The material of interest, Rb3AsO3, has an ML-estimated static dielectric constant of 7.3. The material of interest, Cu4YB3O10, has an ML-estimated static dielectric constant of 6.9. The material of interest, Ge0.005Ti0.245Zr0.25Hf0.25Sn0.25O2, has an ML-estimated static dielectric constant of 25.9. The material of interest, Ta2HfO7, has an ML-estimated static dielectric constant of 54.